Surrogate-model predictions

Formula	Method	Remark	Work of separation [J/m²]
Li(110) [Im-3m] grown on Y$_{2}$C(0001) [R-3m]	estimated r2SCAN+rVV10	-	1.3
Cu(001) in contact with Ti-terminated CaTiO$_{3}$(010)	estimated r2SCAN+rVV10	this method failed a lab check: a work of adhesion's change between two substrates	1.2
Ti(0001) [P6$_{3}$/mmc] grown on AgAuF$_{4}$(112) [I4/mcm]	estimated r2SCAN+rVV10	this method failed a lab check: work of separation	6.9
NbN(100) [Fm-3m] grown on ZnCl$_{2}$(010) [Pna2$_{1}$]	estimated r2SCAN+rVV10	this method failed a lab check: work of separation	0.9
AlTi$_{4}$N$_{3}$(0001) [P6$_{3}$/mmc] grown on PrH$_{2}$(111) [Fm-3m]	estimated r2SCAN+rVV10	-	2.4
SnSe(010) [Cmcm] grown on PbClF(001) [P4/nmm]	estimated r2SCAN+rVV10	-	0.3
Y$_{2}$BiO$_{2}$(001) [I4/mmm] grown on CoGe(100) [C2/m]	estimated r2SCAN+rVV10	-	3
Cu(110) [Fm-3m] grown on Ru(0001) [P6$_{3}$/mmc]	estimated r2SCAN+rVV10	-	3.6
Bi$_{2}$Ru$_{2}$O$_{7}$(100) [Fd-3m] grown on MnS(100) [Fm-3m]	estimated r2SCAN+rVV10	this method failed a lab check: work of separation	1.2
Cu$_{3}$Al(001) [Pmmn] grown on SiO$_{2}$(10-10) [P3$_{2}$21]	estimated r2SCAN+rVV10	this method failed a lab check: work of separation	2.4
Nb(110) [Im-3m] grown on NbGa$_{3}$(101) [I4/mmm]	estimated r2SCAN+rVV10	-	3.7
Ta$_{2}$Se(001) [P4/nmm] grown on In(101) [I4/mmm]	estimated r2SCAN+rVV10	-	0.5